GaN(10-10)–HfGe2 interface | ML-r2SCAN with HSE06 band edges (remark: this method failed a lab check) | electron barrier 0.59 eV
InAlAs2(001)–NbRh interface | ML-r2SCAN with HSE06 band edges (remark: this method failed a lab check) | electron barrier 0.56 eV
4H-SiC(0001)–LaH2 interface | ML-r2SCAN with HSE06 band edges (remark: this method failed a lab check) | electron barrier 0.88 eV
β-Ga2O3(-201)–FeCo2Ga interface | ML-r2SCAN with HSE06 band edges (remark: this method failed a lab check) | electron barrier 0.51 eV
Ti3Ir on GaAs(001) | ML-r2SCAN with HSE06 band edges (remark: this method failed a lab check) | electron barrier 0.55 eV
ZnO(0001)–InP3 interface | ML-r2SCAN with HSE06 band edges (remark: this method failed a lab check) | electron barrier -0.30 eV
InAlAs2(001)–TiRe interface | ML-r2SCAN with HSE06 band edges (remark: this method failed a lab check) | electron barrier 0.51 eV
AlN(0001)–Nb3Ir interface | ML-r2SCAN with HSE06 band edges (remark: this method failed a lab check) | electron barrier 2.68 eV
H-terminated diamond(111)–ZrNi2Ga interface | ML-r2SCAN with HSE06 band edges (remark: this method failed a lab check) | electron barrier 4.58 eV
O-terminated diamond(111)–CoAl interface | ML-r2SCAN with HSE06 band edges (remark: this method failed a lab check) | electron barrier 3.41 eV
GaSb(110)–V5Si3 interface | ML-r2SCAN with HSE06 band edges (remark: this method failed a lab check) | electron barrier 0.29 eV
BP(001)–YRh2 interface | ML-r2SCAN with HSE06 band edges (remark: this method failed a lab check) | electron barrier 1.09 eV
Ge(001)–TiZn3 interface | ML-r2SCAN with HSE06 band edges (remark: this method failed a lab check) | electron barrier 0.45 eV
InAlAs2(001)–FeB4 interface | ML-r2SCAN with HSE06 band edges (remark: this method failed a lab check) | electron barrier 0.53 eV
Si(001)–NiSb interface | ML-r2SCAN with HSE06 band edges (remark: this method failed a lab check) | electron barrier 0.58 eV
β-Ga2O3(001)–NbPtSi interface | ML-r2SCAN with HSE06 band edges (remark: this method failed a lab check) | electron barrier 0.31 eV
AlN(0001)–Fe interface | ML-r2SCAN with HSE06 band edges (remark: this method failed a lab check) | electron barrier 2.78 eV
c-BN(001)–V3Sb interface | ML-r2SCAN with HSE06 band edges (remark: this method failed a lab check) | electron barrier 3.14 eV
Ga2AsSb(001)–Zr2Ni interface | ML-r2SCAN with HSE06 band edges (remark: this method failed a lab check) | electron barrier 0.04 eV
Si(110)–Ta3Sn interface | ML-r2SCAN with HSE06 band edges (remark: this method failed a lab check) | electron barrier 0.38 eV
AlAs(001)–Zr3Ga2 interface | ML-r2SCAN with HSE06 band edges (remark: this method failed a lab check) | electron barrier 0.68 eV
ZnO(000-1)–WRh3 interface | ML-r2SCAN with HSE06 band edges (remark: this method failed a lab check) | electron barrier 0.19 eV
GaN(10-10)–HfSi interface | ML-r2SCAN with HSE06 band edges (remark: this method failed a lab check) | electron barrier 0.70 eV
H-terminated diamond(110)–HfMo2 interface | ML-r2SCAN with HSE06 band edges (remark: this method failed a lab check) | electron barrier 4.61 eV